Estimates for ideal, clean interfaces

{"formula": "Ti(0001) in contact with PdSi(011) (MnP type)", "xc": "ML-predicted r2SCAN+rVV10", "remark": "this method has passed no lab check, and failed one on pairs that react", "interfacial cleavage energy [J/m²]": 4}